Estimated by a model fitted to DFT

Compound  Symmetry  Case  Method  Remark  Result
α-Al2O3  R-3c  P on O's site next to Si on Al's site  ML-estimated HSE06  shallow levels aren't counted  trap depth Ec − Et (0/2-) 0.98 eV
wurtzite GaN  P63mc  vacancy of N next to a vacancy of N  estimated HSE06  shallow levels aren't counted  trap depth Ec − Et (4+/2+) 3.1 eV
4H-silicon carbide  #186  B_C–F_C center  ML-estimated HSE06  shallow levels aren't counted  trap depth Ec − Et (2+/0) 1.73 eV
ferroelectric orthorhombic hafnium oxide  -  B_Hf–Sc_Hf center  surrogate HSE06  shallow levels aren't counted  trap depth Ec − Et (0/2-) 4.66 eV
monoclinic zirconia  -  Cl_O–S_O center  estimated HSE06  shallow levels aren't counted  trap depth Ec − Et (7+/5+) 4.38 eV
HfSiO4  I41/amd  Ga on Hf's site next to Zr on Si's site  ML-estimated HSE06  shallow levels aren't counted  trap depth Ec − Et (+/0) 6.74 eV
HfZrO4  Pc  C on O's site next to Zn on Hf's site, an ordered alloy  estimated HSE06  shallow levels aren't counted  trap depth Ec − Et (0/4-) 1.87 eV
alpha-calcium fluoride  -  O_F–Cr_i center  ML-predicted HSE06  shallow levels aren't counted  trap depth Ec − Et (+/0) 4.42 eV